Note: every value here is a machine-learned estimate of the named method's result; none was calculated or measured. Some random noise has been added.

Turning to the first-neighbour pair formed by C at a site normally held by F and Pd at an interstitial site in fluorite CaF2, the ML-estimated HSE06 binding energy (neutral pair relative to its separate neutral parts, positive if bound) amounts to about 5.1 eV.
The ML-estimated HSE06 result for the binding energy of the 1NN complex of the Ag interstitial with the Mn_Ge substitutional defect in SiGe (F-43m) (remark: all defects neutral) is about 2.0 eV.
The interface segregation energy (lowest-energy interface site minus semiconductor bulk site) for In on the Si sublattice at the interface of Si(001) with an overlayer of V3B2 (relaxed from COD 1510850) (remark: an idealized interface), according to ML-estimated r2SCAN, is -1.5 eV.
Using ML-estimated HSE06, we find that the defect-pair binding energy for SiGe with the Ag interstitial sitting right next to an interstitial Pd atom (remark: all defects neutral) is 1.06 eV.
For one Hf atom in an interstitial position at the junction of Re and SiGe(001) (remark: an idealized interface), the segregation energy expected from ML-estimated r2SCAN is about -4.5 eV.
For a single Bi atom replacing Ge immediately neighbouring a substitutional N atom in Ge, the ML-estimated HSE06 neutral-pair binding energy (positive when the pair is more stable than its separate neutral parts) is 1.6 eV.
The value we adopt for the ML-estimated HSE06 neutral-state binding energy of Ca occupying one N site with Sb on the O sublattice as its nearest neighbour in orthorhombic Si2N2O is 1.43 eV.
For reference, the ML-estimated r2SCAN segregation energy (dopant energy at the best interface site minus that inside the semiconductor) for an interface between amorphous Al2Si2O7 and Ge(001) containing an extra Ag atom between lattice sites (remark: an idealized interface; a learned potential made the glass) is -1.7 eV.
Note on Zn on a host lattice site at the plane of contact between TiCu and Si(001) (remark: an idealized interface): segregation energy (final minus initial energy as the dopant leaves the semiconductor interior for the best interface site) with ML-estimated r2SCAN is -1.7 eV.
Density functional theory with ML-estimated HSE06 puts the capture energy (drop in energy on adding one neutral interstitial to the neutral cluster) for Pd at an interstitial site held at the vacancy-dopant cluster In3V in silicon at about 2.2 eV.
At the ML-estimated HSE06 level, the pair dissociation energy (energy needed to split the neutral pair into isolated neutral defects) for S on the Ge sublattice as a nearest neighbour of interstitial Co in SiGe (F-43m) is 1.22 eV.
Turning to the first-neighbour pair formed by interstitial Co and Re substituting for W in bulk 2H-WS2, the ML-estimated HSE06 binding energy (separated minus paired, all defects neutral) amounts to 1.02 eV.
Estimated relaxed work of separation (cost per unit area of detaching the film, with the impurity on the more favourable face) for the Sn(100)/baddeleyite-type HfO2(001) stack with 11.4 atoms/nm² of H between the layers (remark: not checked against measurements) (ML-estimated r2SCAN): 0.10 J/m2.
Modelling Al on the Si sublattice immediately neighbouring an extra N atom between lattice sites in Si with ML-estimated HSE06, one finds that the defect binding energy (pair and separate parts all uncharged, positive means bound) is 1.5 eV.
Our ML-estimated r2SCAN estimate of the bulk-to-interface segregation energy for Bi at a site normally held by Ge at the buried interface of Re-covered Ge(001) (remark: an idealized interface) is about -1.2 eV.
